# Neural-network predictions for known or invented materials

Calculations on K2 Po4 Rb2 Zr1 [P21] (temperature: 300) with ML-r²SCAN yield an isotropic average of the lattice thermal conductivity tensor at 300 K without isotopic disorder (phonon Boltzmann equation, r2SCAN meta-GGA) of 0.240 W m⁻¹ K⁻¹. With ML-r²SCAN, we obtain for Ca6 In1 N8 Tm3 [P4332] (for T = 300 K) an isotopically pure lattice thermal conductivity of 4.4 W m⁻¹ K⁻¹.